Estimates, from a fitted model

Columns: ML-estimated lattice part of the thermal conductivity [W/(m K)]; ML-estimated heat of formation [eV/atom]; ML-estimated bulk modulus [GPa]; ML-estimated thermal conductivity [W/(m K)]
SnNiAl 7.2 -0.37 110 78
MnSnP 4.8 -0.30 66 9.3
Ho0.4Dy0.6Sb 4.9 -1.2 64 12.5
Bi7Au3Dy 0.8 -0.21 65 9.3
MgSb6Pd 1.4 -0.26 61 11.3
Ca0.82Tm3.18Bi3 2.6 -0.9 58 5.6
Ta0.486Rh0.324CoSb 3.2 -0.30 160 6.8
PbSe0.64S0.36 1.4 -0.50 52 1.35